Surrogate-model predictions

- LaB6 (111)/AgCu2PS4 (110) interface: ML-r2SCAN+rVV10 (remark: this method failed a lab check: work of separation) work of separation 0.89 J/m²
- c-BN (110)/ScPtSb (100) interface: ML-r2SCAN+rVV10 work of separation 0.93 J/m²
- Gd2BiO2 (103)/SnS (100) interface: ML-r2SCAN+rVV10 (remark: this method failed a lab check: work of separation) work of separation 0.58 J/m²
- P2/c InTaO4(110) on R-3c LaAlO3(10-14): ML-r2SCAN+rVV10 work of separation 2.23 J/m²
- Rh (111) in contact with FeB-type HfSi (111): ML-r2SCAN+rVV10 (remark: this method has passed no lab check, and failed one on pairs that react) work of separation 4.71 J/m²
- P-3m1 SrMg2As2(0001) on P-3m1 HfS2(0001): ML-r2SCAN+rVV10 work of separation 0.58 J/m²
- Li (110)/SrCaSi (100) interface: ML-r2SCAN+rVV10 (remark: this method failed a lab check: work of separation) work of separation 0.9 J/m²
- FePd (001)/Mg4Nb2O9 (0001) interface: ML-r2SCAN+rVV10 (remark: this method failed a lab check: work of separation) work of separation 1.51 J/m²
- Zr3Ge (100)/ZnSe (100) interface: ML-r2SCAN+rVV10 (remark: this method failed a lab check: work of separation) work of separation 2.57 J/m²
- MoP (0001)/MgB9N (0001) interface: ML-r2SCAN+rVV10 (remark: this method failed a lab check: work of separation) work of separation 4.22 J/m²
- Al (110)/ZrRh3 (110) interface: ML-r2SCAN+rVV10 work of separation 5.99 J/m²
- MoP (0001)/Pd3Sn (111) interface: ML-r2SCAN+rVV10 work of separation 3.9 J/m²